Machine-learning estimates, not calculations

AlTi4N3(0001)/Nb3Pt(111) interface
functional: estimated r²SCAN+rVV10
work of separation: 4.4 J/m²

SrSb2O6(10-12)/cubic BN(110) interface
functional: estimated r²SCAN+rVV10
work of separation: 1.4 J/m²

Mo3Ga(100)/Ag2BaSnS4(001) interface
functional: estimated r²SCAN+rVV10
remark: this method failed a lab check: work of separation
work of separation: 2.5 J/m²

TmIn3(100)/PaAs2(001) interface
functional: estimated r²SCAN+rVV10
work of separation: 1.5 J/m²

RbIO3(11-20)/MgF2(100) interface
functional: estimated r²SCAN+rVV10
work of separation: 0.7 J/m²

IrO2(110)/GaS(0001) interface
functional: estimated r²SCAN+rVV10
remark: this method failed a lab check: work of separation
work of separation: 0.4 J/m²

ScGe2(021)/Ga2Te5(121) interface
functional: estimated r²SCAN+rVV10
remark: this method failed a lab check: work of separation
work of separation: 1.1 J/m²

Tm(10-10)/TiN(100) interface
functional: estimated r²SCAN+rVV10
work of separation: 2.4 J/m²